Crystal, Space group, Theory, Remark, Result
La2Sn3O6, R-3m, ML-r²SCAN+rVV10, -, shear modulus G 18.7 GPa
amorphous S36Al29Y28Sc7 oxynitride with 28% N, -, ML-HSE06, a learned potential made the glass, predicted electronic band gap taking tail states into account 4.29 eV